| Formula | Method | Remark | Valence offset (film less substrate) [eV] |
|---|---|---|---|
| orthorhombic silver thioarsenate (110)/cubic indium phosphide (111)B interface | ML-r2SCAN+rVV10 with HSE06 band edges | - | -0.52 |
| cubic gallium phosphide (110)/cubic magnesium germanide (110) interface | ML-r2SCAN+rVV10 with HSE06 band edges | - | -0.74 |
| tetragonal thorium oxytelluride (001)/tetragonal barium tritelluride (101) interface | ML-r2SCAN+rVV10 with HSE06 band edges | - | -0.14 |
| rhombohedral KPrTe2(10-14)/cubic gallium arsenide (100) interface | ML-r2SCAN+rVV10 with HSE06 band edges | 4f levels left out | -0.61 |
| cubic silicon(111)/rhombohedral chromium triiodide (0001) interface, lattice match 2 | ML-r2SCAN+rVV10 with HSE06 band edges | - | 0.46 |
| Fm-3m MgSe(100) on P63mc ZnO(11-20), fit 2 | ML-r2SCAN+rVV10 with HSE06 band edges | - | 1.41 |
| monoclinic xenon tetrafluoride (100)/cubic iron monosilicide (100) interface | ML-r2SCAN+rVV10 with HSE06 band edges | - | -1.73 |
| α-GaGeTe(0001)/half-Heusler lithium zinc nitride (100) interface | ML-r2SCAN+rVV10 with HSE06 band edges | - | -0.09 |
| cubic iron monosilicide (110)/cubic magnesium stannide (110) interface | ML-r2SCAN+rVV10 with HSE06 band edges | - | -0.54 |
| orthorhombic beryllium silicon nitride (120)/tetragonal nickel fluoride (100) interface | ML-r2SCAN+rVV10 with HSE06 band edges | - | 1.09 |
| Fm-3m PbF2(110) on Fddd RuAl2(101) | ML-r2SCAN+rVV10 with HSE06 band edges | - | -3.90 |
| cubic zinc aluminate (110)/trigonal SrZn2As2(0001) interface | ML-r2SCAN+rVV10 with HSE06 band edges | - | -3.64 |
| R-3m RbPrSe2(10-14) on Pbam PbZrO3(001) | ML-r2SCAN+rVV10 with HSE06 band edges | 4f levels left out | 1.44 |
| Cmce KO(110) on F-43m AlSb(100) | ML-r2SCAN+rVV10 with HSE06 band edges | - | -1.68 |
| orthorhombic calcium titanate (010)/hexagonal perovskite Ba5Ta4O15(0001) interface | ML-r2SCAN+rVV10 with HSE06 band edges | - | 0.55 |
| pyroxene-type BiGaO3(001)/rhombohedral KLaO2(10-14) interface | ML-r2SCAN+rVV10 with HSE06 band edges | - | -0.15 |
| rhombohedral RbTbSe2(10-11)/cubic yttrium nitride (100) interface | ML-r2SCAN+rVV10 with HSE06 band edges | 4f levels left out | -1.51 |
| hexagonal molybdenum ditelluride (0001)/hexagonal zinc oxide (11-20) interface, lattice match 3 | ML-r2SCAN+rVV10 with HSE06 band edges | - | 1.42 |
| P-4m2 InGaP2(112) [zincblende (110)] on F-43m BeTe(110) | ML-r2SCAN+rVV10 with HSE06 band edges | - | -0.09 |
| titanium dioxide (110) (P4_2/mnm)/tetragonal copper gallium sulfide (103) interface | ML-r2SCAN+rVV10 with HSE06 band edges | - | -2.30 |
| P63/mmc BN(0001) on Fm-3m YN(100) | ML-r2SCAN+rVV10 with HSE06 band edges | - | -3.15 |
| cubic rubidium bromide (100)/hexagonal beryllium oxide (11-20) interface | ML-r2SCAN+rVV10 with HSE06 band edges | - | 1.45 |
| cubic boron phosphide (110)/triclinic In4Sn3O12(001) interface | ML-r2SCAN+rVV10 with HSE06 band edges | - | 2.63 |
| orthorhombic thallium fluoride (100)/cubic sodium fluoride (100) interface | ML-r2SCAN+rVV10 with HSE06 band edges | - | 2.48 |
| monoclinic Cu2SiS3(010)/trigonal InSiTe3(0001) interface | ML-r2SCAN+rVV10 with HSE06 band edges | - | -0.31 |
| I41/a SrMoO4(001) on P42/mnm MgF2(100) | ML-r2SCAN+rVV10 with HSE06 band edges | - | 2.33 |
| PbFCl-type barium hydride chloride (001)/orthorhombic red lead (100) interface | ML-r2SCAN+rVV10 with HSE06 band edges | - | 0.20 |
| orthorhombic lanthanum yttrium oxide (100)/orthorhombic Sr2In2O5(100) interface | ML-r2SCAN+rVV10 with HSE06 band edges | - | -1.34 |
| orthorhombic CsS(011)/orthorhombic AlInN2(010) [wurtzite (10-10)] interface | ML-r2SCAN+rVV10 with HSE06 band edges | - | 0.35 |
| R-3m CsICl2(11-20) on R-3m Sb2Te2Se(0001) | ML-r2SCAN+rVV10 with HSE06 band edges | - | -1.76 |
| Pmc21 InGaN2(100) [wurtzite (11-20)] on C2/m MnPS3(001) | ML-r2SCAN+rVV10 with HSE06 band edges | - | 1.29 |
| zinc-blende aluminum antimonide (110)/hexagonal lithium phosphide (10-10) interface | ML-r2SCAN+rVV10 with HSE06 band edges | - | 0.32 |